# ML estimates for real and hypothetical materials

According to ML-r2SCAN+rVV10, CsCuPuS3 (space group Cmcm) has a predicted bandgap of 0.28 eV.

At the ML-r2SCAN+rVV10 level, SiZrTiOxNy glass (Si:Zr:Ti = 80:12:8, O:N = 90:10) (remark: a learned potential made the glass) shows a ρ of 2.73 g/cm^3.

According to ML-r2SCAN+rVV10, Al0.82Ga0.11Nb0.07O1.57 glass (remark: a learned potential made the glass) has an energy of formation from the elements of -3.06 eV/atom.

According to ML-DFT-r2SCAN, InTl/Al2O3 (remark: a learned potential made the glass) has a work of separation with slabs frozen at the interface geometry of 0.30 J/m^2.

According to ML-r2SCAN+rVV10, the monolayer PbI2/Os(10-10) interface has an unrelaxed interfacial cleavage energy of 0.85 J/m^2.

At the ML-DFT-HSE06 level, the (110) surface plane of Mg2TiMn3Fe4Si2O15 (space group P-1) (from the bulk band edges) shows an ionization potential of 4.85 eV.

At the ML-r2SCAN+rVV10 level, Ba6PtS5 (space group C2/m) (remark: without LO-TO splitting) shows a highest-frequency Γ mode without LO–TO splitting of 211 cm⁻¹.

At the ML-HSE06 with spin–orbit coupling level, the interface of In0.3125Ga0.6875N with Si0.4375Ge0.4375Sn0.125 (substrate: GaAs(110)) (remark: this method failed a lab check) shows a conduction band offset (second layer relative to the first layer) of 0.28 eV.

At the ML-HSE06+D3 level, Li2Se (space group P6_3/mmc) shows a predicted bandgap of 3.48 eV.

According to ML-DFT-r2SCAN, Al3Ga2Si2Ir (space group Cmmm) has a predicted bandgap of 0.00 eV.

According to ML-DFT-HSE06, Cs2CN2 (space group C2/m) has an electronic part of the relative permittivity (εel) of 2.88.

According to ML-r2SCAN+rVV10 with HSE06 band edges, the Ni3S2(10-11)/ScAlN2(100) [wurtzite (11-20)] interface (remark: this method failed a lab check) has a ΦBn of 2.48 eV.

According to ML-DFT-r2SCAN, CsCu2Se2 (space group I4/mmm) has a predicted bandgap of 0.00 eV.

According to ML-r2SCAN+rVV10, the (11-20) surface plane of La4YOI4 (space group R-3) has a vacuum work function of 2.97 eV.

At the ML-DFT-r2SCAN level, CaGe3 (space group R-3m) shows a formation enthalpy of -0.25 eV/atom.

At the ML-r2SCAN and r2SCAN+rVV10 level, Sr2MgCd3As8 (space group Cmc2_1) shows an electronic part of the relative permittivity (εel) of 11.4.

According to ML-r2SCAN+rVV10, a film of Ca3PN(110) on BaO(100) (remark: this method failed a lab check) has an interface separation energy of 0.77 J/m^2.

According to ML-DFT-r2SCAN, Ti3In on amorphous HfO2 with 2 O/nm² between them (remark: a learned potential made the glass; this method failed a lab check) has an effective work function of 3.66 eV.

At the ML-DFT-r2SCAN level, the (001) surface plane of MnFeAs (space group P4/nmm) shows a vacuum work function of 3.53 eV.

According to ML-r2SCAN+rVV10, Ga0.55Mg0.29Al0.16O1.355 glass (remark: a learned potential made the glass) has a ρ of 4.31 g/cm^3.

At the ML-HSE06 on a learned potential's paths level, Li_{i} diffusion in Li2CuScN2 (space group R-3m) (ion charge: 2, path: the easiest) shows a migration barrier of 0.49 eV.

At the ML-DFT-HSE06 level, La2Cr5CoBi2O16 (space group Cmm2) shows a predicted bandgap of 1.39 eV.

At the ML-DFT-HSE06 level, an arsenic dopant on a germanium site (As_{Ge}) in Cu2MgGeTe4 (space group I-42m) (remark: further charges may be stable) shows a transition level ε(+/0) measured from the VBM of 0.46 eV.

According to ML-DFT-r2SCAN, Ba2TiRe4O9 (space group Pmm2) has a bulk modulus B of 164 GPa.

According to ML-DFT-r2SCAN, the (010) surface plane of NbPtSc (space group Cmcm) has an E_surf of 1.81 J/m^2.

At the ML-r2SCAN+rVV10 level, a film of Ir(111) on SrBi2Ta2O9(100) (remark: this method failed a lab check) shows an interface separation energy of 1.89 J/m^2.

At the ML-r2SCAN+rVV10 level, Hf3P4 (space group P4/mmm) shows a formation enthalpy of -1.12 eV/atom.

According to ML-DFT-r2SCAN, Cd6HgAuSe4O4 (space group C2) (remark: without LO-TO splitting) has a highest-frequency Γ mode without LO–TO splitting of 467 cm⁻¹.

At the ML-DFT-r2SCAN level, TiSe on 6H-SiC(000-1) shows an interface energy of 1.88 J/m^2.

According to ML-DFT-r2SCAN, a neutral oxygen vacancy (V_{O}) in Sc2Ti2O7 (space group C2/m) (under oxygen-rich conditions) has a formation enthalpy of 6.09 eV.

At the ML-r2SCAN+rVV10 level, a film of TaSi2(10-10) on monoclinic HfO2(11-1) (remark: this method failed a lab check) shows an interface separation energy of 1.79 J/m^2.

At the ML-DFT-r2SCAN level, the (011) surface of EuOsSi2 (space group P21/m) shows an E_surf of 1.51 J/m^2.